Properties predicted by machine learning (not simulated directly)

rhombohedral LaRhCuZn (space group R3m, no. 160)
functional: ML-r2SCAN
shear modulus of elasticity: 26.6 GPa